ML estimates

interface of Sn0.125Ge0.875 with Ge0.4375Si0.5625, (001) orientation, at the in-plane lattice constant of Si0.75Ge0.25 | ML-HSE06+SOC (remark: this method failed a lab check) | electron barrier from the first layer into the second -0.11 eV
Sn14.6La9.6In8Zn6.1O61.7 glass | ML-DFT-r2SCAN (remark: a learned potential made the glass) | static dielectric constant 17.3
R-3m Bi(01-12) on P21/c Ag2SiS3(001) | ML-r2SCAN+rVV10 with HSE06 band edges (remark: this method failed a lab check) | electron barrier 1.18 eV
PbMoO4 (I41/a), at 300 K | ML-DFT-r2SCAN | isotopically pure lattice thermal conductivity 1.32 W/(m K)
BaSrGe4O8 (Pnma) | ML-DFT-r2SCAN | hole mass 4.1 m_e
Zr2Ni/AlAs(110) metal-semiconductor junction | ML-r2SCAN with HSE06 band edges (remark: this method failed a lab check) | electron barrier 0.64 eV
rhombohedral InFeBi2O6 (R3) | ML-r2SCAN+U (remark: without LO-TO splitting) | highest zone-center phonon frequency 634 cm-1
tetragonal Cu2CoV3 (P4/mmm) | ML-DFT-r2SCAN | formation energy 0.01 eV/atom